Machine-learning estimates, not calculations

Compound & Theory & Remark & Work of separation [J m-2] \\
\hline
R-3m MoB2(10-14) on P-3m1 Hf2N2S(0001) & ML-predicted r2SCAN+rVV10 & this method failed a lab check: work of separation & 2 \\
WSe2(0001) [P63/mmc] on a CaSnO3(0001) [R-3] substrate & ML-predicted r2SCAN+rVV10 & - & 0.45 \\
Sr2Nb5O9(001) [P4/mmm] on a SrNb4O6(001) [P4/mmm] substrate & ML-predicted r2SCAN+rVV10 & - & 2.58 \\
Cs(110) [Im-3m] on a Ru(10-11) [P63/mmc] substrate & ML-predicted r2SCAN+rVV10 & - & 1.22 \\